Estimates for ideal, clean interfaces

ML-r²SCAN+rVV10 run on cubic TiC (100)/hexagonal PtSb (10-11) stack finished: work of separation = 2.09 J/m²
ML-r²SCAN+rVV10 run on tetragonal CuMnAs (001)/monoclinic NdSe2 (100) stack (remark: this method failed a lab check: work of separation) finished: work of separation = 1.5 J/m²
ML-r²SCAN+rVV10 run on Fm-3m Au(110) on P4132 Ta3Al2C(110) finished: work of separation = 4.11 J/m²
ML-r²SCAN+rVV10 run on Bi (0001) on OsO2 (101) (rutile structure) (remark: this method has passed no lab check, and failed one on pairs that react) finished: work of separation = 0.92 J/m²
ML-r²SCAN+rVV10 run on trigonal MgI2 (01-11)/cubic GaAs (100) stack finished: work of separation = 0.37 J/m²
ML-r²SCAN+rVV10 run on hexagonal SrAg5 (11-21)/rhombohedral Y2C (10-14) stack finished: work of separation = 1.81 J/m²
ML-r²SCAN+rVV10 run on hexagonal Sc5Ge3 (10-10)/cubic ZnAl2O4 (110) stack (remark: this method failed a lab check: work of separation) finished: work of separation = 2.46 J/m²
ML-r²SCAN+rVV10 run on fcc Au (110)/α-GaGeTe (0001) stack (remark: this method failed a lab check: work of separation) finished: work of separation = 0.73 J/m²
ML-r²SCAN+rVV10 run on fcc Cu (111)/perovskite Ti3AlN (111) stack finished: work of separation = 3.65 J/m²
ML-r²SCAN+rVV10 run on La (001) on NaTaO3 (120) (orthorhombic perovskite structure) (remark: this method failed a lab check: a work of adhesion's change between two substrates) finished: work of separation = 1.47 J/m²
ML-r²SCAN+rVV10 run on Im-3m W(100) on F-43m InP(110) (remark: this method failed a lab check: work of separation) finished: work of separation = 3.09 J/m²
ML-r²SCAN+rVV10 run on cubic YP (100)/rhombohedral RbTbS2 (10-11) stack (remark: this method failed a lab check: work of separation) finished: work of separation = 0.45 J/m²
ML-r²SCAN+rVV10 run on B2 PrMg (100)/cubic FeRh (100) stack finished: work of separation = 3.07 J/m²
ML-r²SCAN+rVV10 run on Ti(0001) on HfC(110) (rock salt structure) (remark: this method has passed no lab check, and failed one on pairs that react) finished: work of separation = 5.21 J/m²
ML-r²SCAN+rVV10 run on Fm-3m Pt(100) on I4/mcm W2B(101) finished: work of separation = 5.88 J/m²
ML-r²SCAN+rVV10 run on hexagonal Ti (10-11)/AlB2-type YSi2 (11-20) stack finished: work of separation = 3.1 J/m²
ML-r²SCAN+rVV10 run on TiSi2 (001) [Fddd]/cubic CuI (110) stack (remark: this method failed a lab check: work of separation) finished: work of separation = 1.27 J/m²
ML-r²SCAN+rVV10 run on α-W (110)/tetragonal Ga2AsP (001) [zincblende (100)] stack (remark: this method failed a lab check: work of separation) finished: work of separation = 2.79 J/m²
ML-r²SCAN+rVV10 run on tetragonal CuAu (001)/α-BiNbO4 (010) stack (remark: this method failed a lab check: work of separation) finished: work of separation = 1.23 J/m²
ML-r²SCAN+rVV10 run on cubic TmAu (111)/antiperovskite Ti3AlC (100) stack finished: work of separation = 2.73 J/m²
ML-r²SCAN+rVV10 run on tetragonal SrS2 (100)/trigonal La2O2S (01-11) stack finished: work of separation = 0.73 J/m²
ML-r²SCAN+rVV10 run on Pm-3m YbIn(100) on R-3m Sb(0001) finished: work of separation = 1.38 J/m²
ML-r²SCAN+rVV10 run on B2 HoRh (110)/cubic YH2 (110) stack finished: work of separation = 1.91 J/m²
ML-r²SCAN+rVV10 run on tetragonal BaS3 (100)/monoclinic As2Te3 (100) stack finished: work of separation = 0.27 J/m²